# ML estimates (not simulated directly)

As38P12Se11Nb39 glass was studied in ML-r2SCAN meta-GGA (remark: a learned potential made the glass), where its static dielectric constant ε_0 equals 19.

Within ML-r2SCAN meta-GGA, amorphous Co55Lu27Ga9Zr9 oxide (remark: a learned potential made the glass) is found to have a static dielectric constant ε_0 of 15.

Within ML-r2SCAN meta-GGA, amorphous Zr77Y23 oxynitride with 50% N (remark: a learned potential made the glass) is found to have a static dielectric constant ε_0 of 27.

Within ML-r2SCAN meta-GGA, Sn10Sb5Ge3Se82 glass (remark: a learned potential made the glass) is found to have a static dielectric constant ε_0 of 12.

79ZrO2-21WO3 glass (mol%) was studied in ML-r2SCAN meta-GGA (remark: a learned potential made the glass), where its static dielectric constant ε_0 equals 20.

69.5Al2O3-30.5GeO2 glass (mol%) was studied in ML-r2SCAN meta-GGA (remark: a learned potential made the glass), where its static dielectric constant ε_0 equals 9.

Si0.63Zr0.21Ba0.16O1.058N0.521 glass was studied in ML-r2SCAN meta-GGA (remark: a learned potential made the glass), where its static dielectric constant ε_0 equals 11.

amorphous In9Te71S20 was studied in ML-r2SCAN meta-GGA (remark: a learned potential made the glass), where its static dielectric constant ε_0 equals 33.

Within ML-r2SCAN meta-GGA, amorphous Ge25As41Te24S10 (remark: a learned potential made the glass) is found to have a static dielectric constant ε_0 of 18.

Within ML-r2SCAN meta-GGA, amorphous In87N13 oxynitride with 60% N (remark: a learned potential made the glass) is found to have a static dielectric constant ε_0 of 19.

29La2O3-44.1TiO2-9Ta2O5-17.9BaO glass (mol%) was studied in ML-r2SCAN meta-GGA (remark: a learned potential made the glass), where its static dielectric constant ε_0 equals 21.

Within ML-r2SCAN meta-GGA, W33Sb24Te35S8 glass (remark: a learned potential made the glass) is found to have a static dielectric constant ε_0 of 22.